# Machine-learning estimates for materials that may not exist

[ML-r2SCAN+rVV10] La6SbAsPd in P-62m: elastic stiffness constant C33 = 76 GPa
[ML-r²SCAN] La2Sc4As3S8 in Cmcm: elastic stiffness constant C33 = 145 GPa
[ML-r²SCAN] YTi21InRh11Au14 in P-42m: elastic stiffness constant C33 = 226 GPa
[ML-r²SCAN] Sr2ZnO3 in #9: elastic stiffness constant C33 = 144 GPa
[ML-r²SCAN] V8InCu2Ir in #189: elastic stiffness constant C33 = 272 GPa
[ML-r²SCAN] Al2Rh3Ir3Ti4 in #10: elastic stiffness constant C33 = 347 GPa
[ML-r2SCAN+rVV10] Ti6Sn10GeSbS25 in #36: elastic stiffness constant C33 = 52 GPa
[ML-r²SCAN] La2CaAu3Zn4 in #115: elastic stiffness constant C33 = 97 GPa
[ML-r²SCAN] BaLa6Mg5 in Cmmm: elastic stiffness constant C33 = 39 GPa
[ML-r2SCAN+rVV10] BeP2 in #164: elastic stiffness constant C33 = 188 GPa
[ML-r²SCAN] Ca3RhSi3 in Cmcm: elastic stiffness constant C33 = 138 GPa
[ML-r²SCAN] Ti4NbGeC3 in #10: elastic stiffness constant C33 = 356 GPa